README: all listed values are machine-learned estimates of what the stated method would give and should not be cited as calculations or measurements. Some random noise has been added.

When S on Si's site next to interstitial Fe in zinc-blende SiGe (F-43m, an ordered alloy) is treated with ML-predicted HSE06, the E$_{bind}$ for neutral pair from neutral constituents (positive means attraction) is 0.6 eV.
For the trapping energy (energy released when the neutral cluster binds one more neutral interstitial) for the Sb4V complex in diamond-cubic germanium after capturing the zirconium interstitial, the ML-predicted HSE06 value is 1.6 eV.
As for the vacancy–magnesium complex (V_Si–Mg_Si) in diamond cubic Si (Fd-3m), the binding energy Eb for neutral pair from neutral constituents (energy released on pairing) with ML-predicted HSE06 comes out at about 2.8 eV.
As for a N–Sc defect pair (N_Si–Sc_i) in elemental silicon, the E_bind (neutral pair from neutral constituents, positive = bound) with ML-predicted HSE06 comes out at about 2.40 eV.
We report the ML-predicted HSE06 interstitial trapping energy (energy before capture minus energy after, neutral charge states throughout) for one palladium atom in an interstitial position trapped by a dopant-vacancy complex of composition Ga4V in diamond cubic Si (Fd-3m) as about 2.51 eV.
For germanium containing ruthenium at an interstitial site attached to the dopant-decorated vacancy InV, ML-predicted HSE06 gives the interstitial trapping energy (energy before capture minus energy after, neutral charge states throughout) as about 2.8 eV.
Based on ML-predicted HSE06, the binding energy (positive if they attract) (between neutral defects) for a pair made of substitutional carbon and nitrogen in an interstitial position in diamond cubic Si is estimated at 0.62 eV.
Entry for the defect in α-germanium made by adding the Co_i defect to a single BV defect (remark: all defects neutral): ML-predicted HSE06 interstitial trapping energy = 3.76 eV.
According to ML-predicted HSE06, the pairing energy (neutral defects, positive means attraction) for a Mg-for-Si substitution adjacent to a Sc-for-Ge substitution (Mg_{Si}–Sc_{Ge}) in zinc-blende SiGe (F-43m, ordered alloy structure) equals 1.89 eV.
The ML-predicted HSE06 result for the interstitial detachment energy (cost of moving the added interstitial far from the cluster, all species neutral) of interstitial chromium bound to a cluster of one Sb substituted next to a vacancy in silicon-I is 2.6 eV.
This section concerns a single P3V defect in α-Ge, whose total neutral-cluster binding energy in ML-predicted HSE06 is about 3.9 eV.
For a pair made of a substitutional Mo dopant and the Ru interstitial in diamond cubic silicon, the ML-predicted HSE06 pair binding energy (energy cost of separating the pair) for neutral pair from neutral constituents is 1.68 eV.
Here the interstitial trapping energy for an extra vanadium atom between lattice sites held at a vacancy with two As on neighbouring lattice sites in Si (remark: all defects neutral) is given by ML-predicted HSE06 as about 2.4 eV.
